Machine-learning estimates for known or invented materials (not first-principles results)

Crystal, Space group, System, Method, Remark, Donor ionization energy (+/0) [eV]
Ga2GeO5, Cmcm, point defect F_O, ML-r²SCAN with HSE06 band edges, further charges may be stable, 0.01
silver oxide, Pn-3m, point defect Sr_Ag, ML-HSE06 hybrid DFT, further charges may be stable, 0.08